# Estimates from a network trained on simulations for possibly hypothetical materials (not calculations)

formula; space group; functional; plasma frequency [eV]
TaCo₂Zn; Fm-3m, no. 225; ML-r2SCAN meta-GGA; 3.88
Zn₂CuIr₃Sc₄; P-4m2, no. 115; ML-r2SCAN meta-GGA; 3.98
ScZr₃Zn₄; P4/mmm, no. 123; ML-r2SCAN meta-GGA; 2.49
Pt₅Se₄; I4/m, no. 87; ML-r2SCAN meta-GGA; 3.33